Within ML-r²SCAN, K₅BiO₅ (C2/c, No. 15) is found to have an enthalpy of formation of -1.41 eV per atom.
Within ML-r²SCAN, RbLaIF3 (C2/m) is found to have an enthalpy of formation of -3.49 eV per atom.
TaRhIrCe (Pmmm, No. 47) was studied in ML-r²SCAN, where its enthalpy of formation equals -0.63 eV per atom.
Within ML-r²SCAN, Sc₁₂NiPdSe₄ (P1̄, No. 2) is found to have an enthalpy of formation of -0.94 eV per atom.